Rough figures, taken from calculations and perturbed at random

- ferroelectric orthorhombic HfO2, complex of substitutional strontium on the hafnium sublattice and a Sr_Hf substitution: approximate HSE06 fixed-charge binding energy for Sr_Hf(-1) + Sr_Hf(0) → Sr_Hf–Sr_Hf(-1) 0.7 eV
- sapphire (Al2O3), one F atom in place of a host O atom adjacent to a single Ge atom replacing Al: approximate HSE06 defect-pair binding energy for F_O(+1) + Ge_Al(+1) → F_O–Ge_Al(+2) -0.52 eV
- monoclinic ZrO2, nearest-neighbour pair of the Sr-on-Zr substitution and C occupying one O site: approximate HSE06 (remark: the host may rearrange around Sr_Zr(0)) neutral-state association energy 5.13 eV
- α-quartz SiO2, first-neighbour pair formed by the P-on-Si substitution and a vacancy left by a missing O atom: approximate HSE06 binding energy of the neutral pair 2.29 eV
- hexagonal La2O3 (space group P-3m1), Zr_La substitutional defect and Sr on the La sublattice side by side: approximate HSE06 binding energy (positive if they attract) (Sr_La(-1) + Zr_La(-1) → Sr_La–Zr_La(-2)) -0.02 eV
- rock-salt MgO, nearest-neighbour pair of F on the O sublattice and substitutional Al on the Mg site: approximate HSE06 equilibrium binding energy at mid-gap -0.69 eV
- cubic BN, Si_B-H_i complex: approximate HSE06 binding energy evaluated at the conduction band's bottom 2.45 eV
- wurtzite AlN (space group P63mc), Zn on Al's site next to a vacancy of N: approximate HSE06 binding energy for Zn_Al(0) + v_N(+2) → Zn_Al–v_N(+2) 2.39 eV
- wurtzite GaN, first-neighbour pair formed by substitutional Sc on the Ga site and a single As atom replacing N: approximate HSE06 binding energy (positive if they attract) (Fermi level at the valence band's top) -0.25 eV
- diamond, nearest-neighbour configuration of one Sn atom in place of a host C atom and substitutional Si on the C site: approximate HSE06 energy lowering upon pairing, Si_C(0) + Sn_C(0) + 2 h⁺ → Si_C–Sn_C(+2) -1.24 eV
- 4H-SiC, O substituting for C with substitutional Ti on the Si site as its nearest neighbour: approximate HSE06 binding energy of the -1 complex 1.53 eV
- silicon, Ga_Si-Fe_i pair: approximate HSE06 charge-neutral pair binding energy 1.27 eV
- wurtzite ZnO, nearest-neighbor pair of a vacant Zn site and Mg replacing a Zn atom: approximate HSE06 binding energy (positive if they attract) (Fermi level at the conduction band's bottom) 0.41 eV
- zinc-blende GaAs (space group F-43m), complex of substitutional beryllium on the gallium sublattice and gallium at an arsenic site: approximate HSE06 equilibrium binding energy at the valence band's top 0.21 eV
- bixbyite In2O3, interstitial H next to interstitial O: approximate HSE06 fixed-charge binding energy (q = -1) 0.92 eV
- beta-Ga2O3, complex of a vacant gallium site and an extra, interstitial hydrogen atom: approximate HSE06 (remark: v_Ga–H_i can rearrange into a lower defect; v_Ga can rearrange into a lower defect) charge-neutral pair binding energy 4.22 eV
- 2H-MoS2 (space group P63/mmc), Ti_Mo substitutional defect immediately neighbouring C occupying one S site: approximate HSE06 stabilization energy of the pair in C_S(0) + Ti_Mo(-1) → C_S–Ti_Mo(-1) -0.01 eV
- ZB InP, single In vacancy paired with Si at a site normally held by In at nearest-neighbour distance: approximate HSE06 (remark: Si_In–v_In can rearrange into a lower defect; v_In can rearrange into a lower defect) pair binding energy for a Fermi level at the conduction band's bottom 0.74 eV
- beta-Si3N4, C on Si's site next to C on Si's site: approximate HSE06 (remark: C_Si–C_Si(-4) may not be converged; C_Si(-4) can rearrange into a lower defect; some electrons of C_Si(-4) may be the host's own; C_Si(-4) may not be converged) complex binding energy with E_F at the conduction band's bottom -0.29 eV
- zircon-type ZrSiO4, N at a site normally held by O in the first coordination shell of F at a site normally held by O: approximate HSE06 binding energy for all-neutral constituents 3.89 eV
- InGaZnO4 (space group P2/m), one F atom in place of a host O atom and the Li-on-Zn substitution side by side, an ordered alloy: approximate HSE06 pair binding energy at total charge +2 0.32 eV
- HfSiO4 (space group I41/amd), nearest-neighbor pair of a Si vacancy and an O vacancy: approximate HSE06 (remark: v_O–v_Si(+2) can rearrange into a lower defect; the host may rearrange around v_O–v_Si(+2); v_O–v_Si can rearrange into a lower defect; v_Si(0) can rearrange into a lower defect; v_Si can rearrange into a lower defect) fixed-charge binding energy for v_O(+2) + v_Si(0) → v_O–v_Si(+2) 3.12 eV
- orthorhombic Si2N2O, Al on Si's site next to C on N's site: approximate HSE06 energy released by the reaction Al_Si(0) + C_N(0) → Al_Si–C_N(0) 0.18 eV
- germanium, nearest-neighbour pair of the H_i defect and the As-on-Ge substitution: approximate HSE06 binding energy for E_F pinned at the valence band's top -0.15 eV
- zinc-blende AlAs, extra H atom between lattice sites as a nearest neighbour of the Al vacancy: approximate HSE06 (remark: v_Al–H_i can rearrange into a lower defect; v_Al can rearrange into a lower defect) binding energy (positive if they attract) (v_Al(-2) + H_i(+1) → v_Al–H_i(-1)) 2.25 eV
- wurtzite BeO, nearest-neighbour configuration of one B atom in place of a host Be atom and B on the Be sublattice: approximate HSE06 neutral binding energy 3.11 eV
- rutile SnO2, vacancy on the O sublattice in the first coordination shell of the V_O defect: approximate HSE06 (remark: v_O–v_O(+4) may not be converged) equilibrium binding energy at the valence band's top -0.93 eV
- HfZrO4 (space group Pc), Ga at a site normally held by Hf as a nearest neighbour of the F_O substitutional defect, an ordered alloy: approximate HSE06 energy released by the reaction F_O(+1) + Ga_Hf(0) → F_O–Ga_Hf(+1) 0.46 eV
- bulk 2H-WS2, nearest-neighbor pair of a missing tungsten atom and chlorine at a sulfur site: approximate HSE06 energy lowering upon pairing, Cl_S(+1) + v_W(-1) → Cl_S–v_W(0) 2.04 eV
- rhombohedral LaAlO3, hafnium in place of one aluminum atom next to a vacant lanthanum site: approximate HSE06 (remark: the host may rearrange around Hf_Al–v_La(0)) binding energy, neutral complex from neutral partners 5.87 eV
- bixbyite Y2O3, Ca on Y's site next to a vacancy of O: approximate HSE06 binding energy (positive if they attract) (Ca_Y(-1) + v_O(+2) → Ca_Y–v_O(+1)) 0.89 eV
- SiGe, ordered as zinc blende (the real alloy is random), Sb in place of one Si atom paired with a H interstitial: approximate HSE06 (remark: Sb_Si–H_i(0) can rearrange into a lower defect; Sb_Si–H_i can rearrange into a lower defect) binding energy for E_F pinned at the conduction band's bottom 0.26 eV